These notes report only estimates from a machine-learned model of what the named methods would give, not calculations or measurements. Some random noise has been added.

If you need the pairing energy (neutral defects, positive if bound) for In on Zr's site next to interstitial Cl in monoclinic ZrO2 (P21/c), surrogate HSE06 gives 0.56 eV.
For a system consisting of Cu(111) bonded to TiSi-terminated Ti5Si3(10-11) with 4.1 Cl atoms per square nanometre in between (remark: this method has passed no lab check, and failed one on pairs that react), the surrogate r2SCAN+rVV10 relaxed separation energy per unit area is about 0.89 J/m².
The entry for Ti5Si3(10-10) covered first with Cl impurities at 5.3e14 cm⁻² and then with Ta(110) (remark: not checked against measurements) records the surrogate r2SCAN relaxed film-substrate work of separation as 0.77 J/m².
As for W at an interstitial site at the interface of RhIn on Si(001) (remark: an idealized interface), the interface segregation energy (referenced to the dopant inside the semiconductor, negative if the best interface site attracts it) with surrogate r2SCAN comes out at -2.4 eV.
According to surrogate HSE06, the E_bind for neutral pair from neutral constituents (isolated defects minus complex) for interstitial Cu adjacent to a Sn dopant on a Si site (Cu_i–Sn_Si) in zinc-blende Si0.5Ge0.5 (ordered alloy structure) equals -0.1 eV.
Note on C on Ge's site next to interstitial Ni in zinc-blende SiGe (F-43m, an ordered alloy): E_bind (neutral defects, positive = bound) with surrogate HSE06 is 0.1 eV.
Applied to the Al(Ge)–Se(Si) pair in zinc-blende SiGe (ordered alloy), surrogate HSE06 gives the association energy (neutral defects, energy released on pairing) as 1.7 eV.
Surrogate HSE06 | substitutional F on the O site neighboring substitutional Au on the Be site (FO–AuBe) in wurtzite beryllium oxide | binding energy (positive if they attract) (between neutral defects) | about 6.6 eV
Note that the surrogate r2SCAN best-site segregation energy (interface minus semiconductor interior) for N occupying one Si site at the interface of Si(001) with an overlayer of ZrGe2 (remark: an idealized interface) is -1.7 eV.
Property: binding energy E$_{b}$ for neutral pair from neutral constituents (energy cost of separating the pair); system: Mn at an interstitial site adjacent to Ni at an interstitial site in germanium; surrogate HSE06 value: 1.0 eV.
Property: E_b (neutral pair from neutral constituents, positive = bound); system: W_{Zn}-Se_{S} in zinc-blende ZnS (F4̄3m); surrogate HSE06 value: 0.74 eV.
Entry for a layer of Ir(001) on a substrate of Pd2Si(0001) with 1.1e15 Zr atoms per square centimetre sandwiched between them (remark: this method has passed no lab check, and failed one on pairs that react): surrogate r2SCAN+rVV10 relaxed work of separation = 4.2 J/m².
For an interstitial O atom sitting between the Ti2Cu3 film and the Si(001) surface (remark: an idealized interface), the best-site segregation energy expected from surrogate r2SCAN is about -0.72 eV.
The E_b for neutral defects (positive = bound) obtained with surrogate HSE06 for a pair made of a carbon interstitial defect and a titanium interstitial defect in zinc-blende AsGa (F-43m) is 2.8 eV.
Surrogate r2SCAN | C occupying one Si site at the Si(001) face beneath a layer of Tl (remark: an idealized interface) | dopant segregation energy | about -0.4 eV
Entry for CuSe2 (relaxed from COD 4105298) on Ge(111) with substitutional In on the Ge site at the interface (remark: an idealized interface): surrogate r2SCAN solute segregation energy (energy with the dopant at its preferred interface site less that with it in the semiconductor) = -1.0 eV.
The table lists the surrogate HSE06 E_bind for neutral pair from neutral constituents (energy released on pairing) for the complex formed by interstitial vanadium and interstitial vanadium in zinc telluride as 2.4 eV.
